YAuSi3 (P2/m, No. 10)
functional: ML-r2SCAN meta-GGA
formation energy from the elements: -0.45 eV per atom

rhombohedral RbDyS2(10-14) covered by cubic GaSb(110)
functional: ML-r²SCAN+rVV10 with HSE06 band edges
remark: 4f levels left out
hole barrier from the film into the substrate: 1.79 eV

KBr(110) covered by Ru(0001)
functional: ML-r²SCAN+rVV10 with HSE06 band edges
Schottky barrier to the conduction band: 2.08 eV

MnBe2CrGe (P2/c), (011) surface, from the bulk band edges
functional: ML-r2SCAN meta-GGA
ionization energy: 4.63 eV

amorphous lanthanum zirconium oxynitride (Zr/(La+Zr) = 0.44, N/(N+O) = 0.5)
functional: ML-r2SCAN meta-GGA
remark: a learned potential made the glass
static k value: 28.0

K4Fe2O5 (P21/c), (011) surface, from the bulk band edges
functional: ML-HSE06 hybrid DFT
ionization energy: 4.12 eV

Ge2S4F (P2)
functional: ML-r²SCAN+rVV10
m_h: 2.39 m₀

a-Ba0.31Ga0.09Te0.23Se0.37
functional: ML-r2SCAN meta-GGA
remark: a learned potential made the glass
static k value: 17.6